Surrogate-model predictions

| crystal | space group | system | method | result |
|---|---|---|---|---|
| ferroelectric orthorhombic HfO2 | - | Ti at the Hf position neighboring W at the Hf position | ML-predicted hybrid DFT (HSE06) | binding energy of the complex for Ti_Hf⁻ + W_Hf⁰ ⇌ (Ti_Hf–W_Hf)⁻ (positive if bound) 0.08 eV |
| 4H-SiC | P63mc | Ag on C's site next to B on C's site | ML-predicted hybrid DFT (HSE06) | binding energy of the complex for neutral defects (positive if bound) 1.63 eV |